Q: What does ML-r2SCAN give for Ba4Ca2PdPtO12 (space group P-1, no. 2)?
A: The formation energy from the elements is -2.14 eV atom⁻¹.

Q: What does ML-HSE06+SOC give for AlAs0.8125Sb0.1875/InP on InAs0.1875P0.8125(001) (remark: this method failed a lab check)?
A: The VBM of AlAs$_{0.8125}$Sb$_{0.1875}$ relative to InP is 0.27 eV.

Q: What does ML-PBEsol give for the (30-31) surface of Ce$_6$Sm$_2$Rh$_4$Au$_3$ (space group No. 194)?
A: The work function φ is 3.08 eV.

Task: estimate the ML-r2SCAN result for the (211) surface of Sr$_3$Ti$_2$Nb$_{10}$O$_{32}$ (space group No. 31) (from the bulk band edges).
Answer: ionization potential (IP) 7.26 eV

Task: estimate the ML-HSE06+SOC result for In0.6875Ga0.3125As/In0.6875Ga0.3125P on GaAs(001) (remark: this method failed a lab check).
Answer: VBM of In$_{0.6875}$Ga$_{0.3125}$As relative to In$_{0.6875}$Ga$_{0.3125}$P 0.64 eV

Task: estimate the ML-r²SCAN with HSE06 band edges result for PdBi$_2$ on O-terminated diamond(001) (remark: this method failed a lab check).
Answer: n-SBH 2.93 eV

Task: estimate the ML-r²SCAN+rVV10 with HSE06 band edges result for Pm-3m LaAlO3(110) on F-43m Li2AgSb(110).
Answer: VBM of LaAlO$_3$ relative to Li$_2$AgSb -4.49 eV

Task: estimate the ML-PBEsol result for Mo$_4$Ge$_3$Al$_{17}$ (space group No. 150).
Answer: bulk resistivity at room temperature 25.9 uOhm cm